Learned estimates of DFT results for real and hypothetical materials (not simulated directly)

crystal	space group	method	N(E<sub>F</sub>) with SOC [per eV per atom]
Si8Cr	I4/mmm	ML-r²SCAN	0.256